V(110) on ZnO(11−20) / ML-r2SCAN+rVV10 (remark: this method failed a lab check) / work of separation 3.0 J/m²
crystalline Ti<sub>3</sub>Ni/amorphous Al<sub>2</sub>O<sub>3</sub>, with 7 interfacial O atoms per nm² / ML-r2SCAN (remark: a learned potential made the glass) / unrelaxed work of separation 2.7 J/m²
monoclinic C<sub>2</sub>H<sub>8</sub>Cl<sub>2</sub>BeN<sub>4</sub>S<sub>2</sub> (space group Cc, #9) / ML-r2SCAN+rVV10 / hole mass 7 m_e
monoclinic Co<sub>2</sub>Ag<sub>6</sub>PdAu<sub>6</sub> (space group P2/c, #13) / ML-r2SCAN / predicted band gap 0.0 eV
amorphous Al<sub>0.59</sub>Zr<sub>0.17</sub>Bi<sub>0.16</sub>Y<sub>0.08</sub>O<sub>0.7</sub>N<sub>0.59</sub> / ML-r2SCAN with HSE06's shift (remark: a learned potential made the glass; this method failed a lab check) / predicted Tauc gap 3.3 eV
HfIr3 on β-Ga2O3(001) / ML-r2SCAN with HSE06 band edges (remark: this method failed a lab check) / electron barrier 0.3 eV
trigonal Ni<sub>2</sub>Ga<sub>2</sub>Te<sub>5</sub> (space group P-3m1, #164) / ML-r2SCAN+rVV10 / predicted band gap 0.0 eV
Y2Sb2Pd9Pt2Au9 (space group Pm) / ML-r2SCAN, quasi-harmonic to first order / mean linear thermal expansion at 300 K by r2SCAN 14 10⁻⁶/K
rhombohedral ZnCaSeS (space group R3m, #160) / ML-r2SCAN+rVV10 / hole mass 0.8 m_e
triclinic CuBe<sub>8</sub>Cd<sub>3</sub>Te<sub>12</sub> (space group P1, #1), (01-1) surface / ML-r2SCAN+rVV10 / surface energy 0.5 J/m2
orthorhombic FeSn<sub>22</sub>SbO<sub>48</sub> (space group Cmm2, #35) / ML-r2SCAN (remark: without LO-TO splitting) / highest zone-center phonon 783 cm-1
HfSn4RhS2 (space group P63/mmc) / ML-r2SCAN / plasma frequency 4.1 eV
cubic PdCu (space group Pm-3m, #221), (110) surface / an ML model of the study of adsorption in HSE06 (starting from r2SCAN's structures) / adsorption energy of H by HSE06 -0.6 eV
monoclinic V<sub>8</sub>Ga<sub>2</sub>Al (space group C2/m, #12) / ML-r2SCAN+rVV10 / bulk modulus 137 GPa
Pb2ZrGeO6 (space group P4mm), interstitial H / ML-HSE06 (remark: further charges may be stable) / transition level above valence band (0/-1) 3.1 eV
tetragonal LiNi<sub>2</sub>H<sub>3</sub> (space group I4/mmm, #139), (107) surface / ML-r2SCAN / work function 4.0 eV
amorphous MgO/CaO/B<sub>2</sub>O<sub>3</sub>-doped SiO<sub>2</sub> (11.3 mol% MgO, 10.3 mol% CaO and 3.1 mol% B<sub>2</sub>O<sub>3</sub>) / ML-r2SCAN+rVV10 (remark: a learned potential made the glass) / formation energy -3.0 eV/atom
tetragonal LaIrPtSn<sub>2</sub> (space group P4/nmm, #129) / ML-r2SCAN / plasma frequency 4.0 eV
LaScO₃/BiAl₀.₂₅Sc₀.₇₅O₃ heterojunction, pseudomorphic on LaScO₃(001) / an ML model of a dielectric-dependent hybrid + spin-orbit coupling (remark: this method failed a lab check) / hole barrier from the first layer into the second -0.9 eV
TiGeIrO6 (space group P-1) / ML-r2SCAN / predicted band gap 0.1 eV
orthorhombic Na<sub>3</sub>SrEu<sub>2</sub>Sb<sub>3</sub> (space group Amm2, #38), (010) surface / ML-r2SCAN / surface energy 0.5 J/m2
Fe(110) on NbSi2(11−21) (C40 structure) / ML-r2SCAN+rVV10 (remark: this method failed a lab check) / work of separation 4.1 J/m²
amorphous La<sub>2</sub>O<sub>3</sub>/Al<sub>2</sub>O<sub>3</sub>-doped SiO<sub>2</sub> (14.6 mol% La<sub>2</sub>O<sub>3</sub> and 2.3 mol% Al<sub>2</sub>O<sub>3</sub>) / ML-r2SCAN+rVV10 (remark: a learned potential made the glass) / formation energy -3.2 eV/atom
β-Al0.25In0.25Ga1.5O3/β-Al1.5Ga0.5O3 on β-Ga2O3(−201) / an ML model of a dielectric-dependent hybrid + spin-orbit coupling (remark: this method failed a lab check) / electron barrier from the first layer into the second 1.1 eV